* LaMgB3O7 (space group Cmme): ML-DFT-r2SCAN (remark: without LO-TO splitting) highest Γ-point phonon frequency 1196 cm^-1
* Sc2GeTe4 (space group Cc), (021) surface: ML-r²SCAN+rVV10 ionization potential 5.12 eV
* Sr2Sc2O5 (space group Imma), Sr on Sc's site: ML-r²SCAN with HSE06 band edges (remark: further charges may be stable) (0/1+) defect level above the top of the valence band 0.41 eV
* La₂CuBSe₅ (space group Pnma, #62): ML-DFT-r2SCAN (remark: without LO-TO splitting) highest Γ-point phonon frequency 650 cm^-1
* Cu₃MgO₆(221) surface (space group Cmmm, #65): ML-DFT-r2SCAN WF 6.25 eV
* Ti (titanium) (space group P6₃/mmc, #194), single platinum impurity atom: ML-DFT-r2SCAN enthalpy of dissolution of the solute from its elemental form -1.80 eV
* KVSi₂O₆(102) surface (space group Pnma, #62): ML-r²SCAN+U+rVV10 surface formation energy 1.05 J/m²
* Tm contact to ZnO(0001): ML-DFT-r2SCAN interface energy per unit area -7.10 J/m²
* NH₄CsF₂ (space group Pnma, #62), cesium self-interstitial (Csᵢ): ML-DFT-HSE06 (remark: further charges may be stable) (0/1+) defect level above the top of the valence band 7.79 eV
* Lu2MgTe4 (space group Fd-3m), Mg migration by the vacancy mechanism, charge: 2, path: the easiest: ML-HSE06 on a learned potential's paths migration barrier Em 0.90 eV
* amorphous S-Te-Sb (22 at.% Te and 15 at.% Sb, balance S): ML-DFT-HSE06 (remark: a learned potential made the glass) predicted Eg (without band tails) 1.62 eV
* Sc2Pt8B (space group Amm2), (011) surface: ML-DFT-r2SCAN surface formation energy 1.73 J/m²